Neural-network predictions for possibly hypothetical materials (not first-principles results):

At the ML-r2SCAN shifted to the HSE06 gap + spin-orbit coupling level, Rb2ZnSnCl6 (P1) shows an E_onset (direct absorption, α = 1/μm) of 4.03 eV.
At the ML-r²SCAN level, Ti4W (I4/m, No. 87) (remark: probably metallic, and in good metals electrons carry most of the heat) shows an amorphous limit of the lattice thermal conductivity of 0.831 W/(m K).